Surrogate-model predictions for known or invented materials:

At the ML-r2SCAN with HSE06 band edges level, N on O's site in AlCrO4F [Cmc21] (in the growth that favours it most) (remark: further charges may be stable) shows a formation energy with Fermi level in mid gap of 4.58 eV. At the ML-r2SCAN with HSE06 band edges level, interstitial silver in barium silver phosphide (Ba8AgP5) [P2_1/m] (optimal growth conditions for forming the defect) (remark: further charges may be stable) shows a formation energy with Fermi level in mid gap of 0.50 eV. At the ML model of the study of a defect (r2SCAN, against HSE06's band edges) level, a hydrogen interstitial in MgMo2O7 (magnesium dimolybdate) [P2_1/c] (remark: further charges may be stable) shows a defect's formation energy in mid-gap, under the growth that favours it of 0.35 eV. According to an ML model of the study of a defect (r2SCAN, against HSE06's band edges), a hydrogen interstitial in La7RuSe8O8 [P3_121] (remark: further charges may be stable) has a defect's formation energy in mid-gap, under the growth that favours it of 0.85 eV. According to ML-r2SCAN with HSE06 band edges, tungsten at the niobium position in monoclinic strontium metaniobate (optimal growth conditions for forming the defect) (remark: further charges may be stable) has a formation energy with Fermi level in mid gap of -1.64 eV. According to ML-r2SCAN+rVV10 with HSE06 band edges, substitutional silicon in P (phosphorus) [Cmce] (optimal growth conditions for forming the defect) (remark: further charges may be stable) has a formation energy with Fermi level in mid gap of 0.98 eV. At the ML-r2SCAN with HSE06 band edges level, carbon at the nitrogen position in Al11O15N [P1] (optimal growth conditions for forming the defect) (remark: further charges may be stable) shows a formation energy with Fermi level in mid gap of 2.48 eV. At the ML model of the study of a defect (r2SCAN, against HSE06's band edges) level, a chlorine interstitial in trirutile Al2TeO6 (remark: further charges may be stable) shows a defect's formation energy in mid-gap, under the growth that favours it of 7.87 eV. According to ML-r2SCAN with HSE06 band edges, Nb on Sn's site in Ba3ZrSn2O9 [Cm] (in the growth that favours it most) (remark: further charges may be stable) has a formation energy with Fermi level in mid gap of -0.38 eV. According to ML-r2SCAN+rVV10 with HSE06 band edges, chlorine at the sulfur position in HgS (mercuric sulfide) [F-43m] (optimal growth conditions for forming the defect) (remark: further charges may be stable) has a formation energy with Fermi level in mid gap of -0.25 eV. According to ML-r2SCAN+rVV10 with HSE06 band edges, magnesium at the plutonium position in rubidium lanthanum plutonium sulfide (Rb3La3PuS8) [R-3m] (optimal growth conditions for forming the defect) (remark: further charges may be stable) has a formation energy with Fermi level in mid gap of 1.23 eV. At the ML model of the study of a defect (r2SCAN, against HSE06's band edges, with one trapped carrier's self-interaction removed) level, manganese at the aluminum position in bismuth aluminum oxide (BiAlO3) [R3c] (remark: further charges may be stable) shows a defect's formation energy in mid-gap, under the growth that favours it of 0.14 eV. At the ML-r2SCAN with HSE06 band edges level, a selenium antisite on the cadmium site in Ag2CdSiSe4 [Pmn2_1] (optimal growth conditions for forming the defect) (remark: further charges may be stable) shows a formation energy with Fermi level in mid gap of 1.07 eV. According to ML-r2SCAN with HSE06 band edges, zirconium at the lanthanum position in LaCuOS (lanthanum copper oxysulfide) [P4/nmm] (optimal growth conditions for forming the defect) (remark: further charges may be stable) has a formation energy with Fermi level in mid gap of 1.39 eV. According to an ML model of the study of a defect (r2SCAN+rVV10, against HSE06's band edges, with one trapped carrier's self-interaction removed), silicon at the phosphorus position in phe-beryllium phosphorus nitride (remark: further charges may be stable) has a defect's formation energy in mid-gap, under the growth that favours it of 0.10 eV. At the ML-r2SCAN with HSE06 band edges level, sulfur at the nitrogen position in Si3N4 (silicon nitride) [P2/m] (optimal growth conditions for forming the defect) (remark: further charges may be stable) shows a formation energy with Fermi level in mid gap of 2.82 eV. According to ML-r2SCAN+rVV10 with HSE06 band edges, Sb on Sn's site in MgSnAs2 [I-42d] (in the growth that favours it most) (remark: further charges may be stable) has a formation energy with Fermi level in mid gap of 0.66 eV. At the ML model of the study of a defect (r2SCAN+rVV10, against HSE06's band edges) level, carbon at the arsenic position in scheelite-type neodymium(III) arsenate (remark: further charges may be stable) shows a defect's formation energy in mid-gap, under the growth that favours it of 1.86 eV. According to an ML model of the study of a defect (r2SCAN, against HSE06's band edges), titanium at the aluminum position in Al4C2SeS [I-4] (remark: further charges may be stable) has a defect's formation energy in mid-gap, under the growth that favours it of 1.99 eV. At the ML-r2SCAN with HSE06 band edges level, the tellurium vacancy in antifluorite sodium telluride (optimal growth conditions for forming the defect) (remark: further charges may be stable) shows a formation energy with Fermi level in mid gap of 0.18 eV. According to ML-r2SCAN with HSE06 band edges, a tantalum antisite on the scandium site in ScTaO2(SeO3)2 [P2_1/c] (optimal growth conditions for forming the defect) (remark: further charges may be stable) has a formation energy with Fermi level in mid gap of 1.58 eV. According to ML-r2SCAN+rVV10 with HSE06 band edges, calcium at the mercury position in mercury beryllium telluride (Hg2BeTe3) [Cmc2_1] (optimal growth conditions for forming the defect) (remark: further charges may be stable) has a formation energy with Fermi level in mid gap of 0.81 eV. At the ML model of the study of a defect (r2SCAN, against HSE06's band edges) level, a hydrogen interstitial in ZnS (zinc sulphide) [F-43m] (remark: further charges may be stable) shows a defect's formation energy in mid-gap, under the growth that favours it of 2.16 eV. At the ML model of the study of a defect (r2SCAN, against HSE06's band edges) level, interstitial Li in HfZrO4 [P-4m2] (remark: further charges may be stable) shows a defect's formation energy in mid-gap, under the growth that favours it of -0.23 eV. At the ML-r2SCAN+rVV10 with HSE06 band edges level, sulfur at the antimony position in indium aluminum antimonide (InAl3Sb4) [P-43m] (optimal growth conditions for forming the defect) (remark: further charges may be stable) shows a formation energy with Fermi level in mid gap of 1.44 eV. According to ML-r2SCAN with HSE06 band edges, the arsenic vacancy in sodium manganese arsenide (NaMnAs) [P4/nmm] (optimal growth conditions for forming the defect) (remark: further charges may be stable) has a formation energy with Fermi level in mid gap of 1.73 eV. According to ML-r2SCAN with HSE06 band edges, oxygen at the sulfur position in Cu2BeSiS4 [I-42m] (optimal growth conditions for forming the defect) (remark: further charges may be stable) has a formation energy with Fermi level in mid gap of 1.62 eV. According to ML-r2SCAN with HSE06 band edges, zirconium at the lanthanum position in La2O2Se (lanthanum oxyselenide) [P-3m1] (optimal growth conditions for forming the defect) (remark: further charges may be stable) has a formation energy with Fermi level in mid gap of -0.02 eV. According to ML-r2SCAN+rVV10 with HSE06 band edges, the silver vacancy in cesium silver phosphide (Cs3Ag3P2) [R-3m] (optimal growth conditions for forming the defect) (remark: further charges may be stable) has a formation energy with Fermi level in mid gap of 1.06 eV. According to ML-r2SCAN with HSE06 band edges, Be vacancy in BeSiO3 [Pbca] (in the growth that favours it most) (remark: further charges may be stable) has a formation energy with Fermi level in mid gap of 1.32 eV. At the ML-r2SCAN with HSE06 band edges level, the calcium vacancy in Ca2Si2As3P [C2] (optimal growth conditions for forming the defect) (remark: further charges may be stable) shows a formation energy with Fermi level in mid gap of 0.90 eV. At the ML-r2SCAN with HSE06 band edges level, palladium at the silver position in silver mercury indium sulfide (AgHg2InS4) [Pmn2_1] (optimal growth conditions for forming the defect) (remark: further charges may be stable) shows a formation energy with Fermi level in mid gap of 0.81 eV.